All values below are estimates from a machine-learned model of what the named method would give, not calculations or measurements. Some random noise has been added.

What does ML-HSE06 give for the pairing energy (isolated neutral defects minus neutral pair, positive if bound) of a complex of Mo occupying one W site and a single H atom replacing S at nearest-neighbour separation in monolayer WS2? 1.17 eV.
The ML-r2SCAN+rVV10 value of the work of separation after relaxation for the Ti(0001)/bismite-type Bi2O3(-101) stack with F at a dose of 6.6e14 cm^-2 between the layers (remark: this method failed a lab check: a work of adhesion's change between two substrates) is 3.32 J/m2.
Property: relaxed work of adhesion; system: an overlayer of K(110) on Ta2C(01-11) (anti-CdI2 structure) with H at 1.83 monolayer coverage at the buried interface (remark: not checked against measurements); ML-r2SCAN value: 1.07 J/m².
The ML-HSE06 functional places the neutral-pair binding energy (positive when the pair is more stable than its separate neutral parts) for a pair of adjacent defects in orthorhombic Si2N2O comprising the Zn_i defect and an extra Hf atom between lattice sites at 1.85 eV.
If ML-HSE06 is used for an extra Ag atom between lattice sites paired with an interstitial Nb atom at nearest-neighbour distance in Si, the resulting pairing energy (isolated neutral defects minus neutral pair, positive if bound) is about 0.5 eV.
System: Rh(001) bonded to SnO2(110) (rutile structure) with 1.3e15 atoms/cm² of C in between (remark: this method failed a lab check: a work of adhesion's change between two substrates); functional: ML-r2SCAN+rVV10; relaxed adhesion energy (work per area to split the interface, minimized over which surface keeps the impurity): about 1.4 J/m².
Our ML-r2SCAN estimate of the segregation energy (dopant energy at the best interface site minus that inside the semiconductor) for one S atom in place of a host Si atom at the interface between Ni and SiGe(110) (remark: an idealized interface) is about -2.1 eV.
If you need the stepwise interstitial binding energy for an interstitial Ru atom added to a monovacancy with four S substituted in its first shell in silicon (remark: all defects neutral), ML-HSE06 gives about 0.85 eV.
With exchange and correlation described by ML-HSE06, the pair binding energy (neutral charge states, negative if unbound) for an interstitial C atom immediately neighbouring a single Mg atom replacing Al in Al2O3 (R-3c) is 2.21 eV.
At the ML-r2SCAN level, the segregation energy per atom (most stable interface position minus a position inside the semiconductor) for the K (bcc)/Si(111) interface with the Fe interstitial (remark: an idealized interface) is -0.71 eV.
Entry for Pt(001) bonded to ZnO(10-10) (wurtzite structure) with 1.1e15 atoms/cm² of O in between (remark: this method failed a lab check: a work of adhesion's change between two substrates): ML-r2SCAN+rVV10 film-substrate work of separation (including relaxation, with the impurity remaining on the surface where it is more stable) = 1.37 J/m2.
In this work, the neutral-state binding energy for the Te_O substitutional defect and interstitial Hf in adjacent positions in the bixbyite Sc2O3 lattice at the ML-HSE06 level is about 1.23 eV.
The value we adopt for the ML-HSE06 defect-defect binding energy of the first-neighbour pair formed by one Mn atom in an interstitial position and one N atom in place of a host Se atom in ZnSe (remark: all defects neutral) is 2.9 eV.
The ML-HSE06 functional places the pair dissociation energy (energy needed to split the neutral pair into isolated neutral defects) for substitutional Re as a nearest neighbour of the Ti interstitial in Si (Fd-3m) at 1.6 eV.
At the ML-r2SCAN level, the interface segregation energy (lowest-energy interface site minus semiconductor bulk site) for the TaSi2 (CrSi2 type)/Ge(111) interface with S on a host lattice site (remark: an idealized interface) is -2.04 eV.
Applied to a complex of one vacancy and one P and one Sn on adjoining lattice sites in Ge (remark: all defects neutral), ML-HSE06 gives the total cluster binding energy as 2.2 eV.
The ML-HSE06 value of the defect-defect binding energy for SiGe with a single B interstitial sitting right next to Pd at an interstitial site (remark: all defects neutral) is 1.50 eV.
The predicted relaxed work of separation (cost per unit area of detaching the film, with the impurity on the more favourable face) for B-ended NbB2(0001) (aluminium diboride structure) covered first with 5.2e14 atoms/cm² of Cl and then with Rh(001) (remark: not checked against measurements), using ML-r2SCAN, is 1.2 J/m².
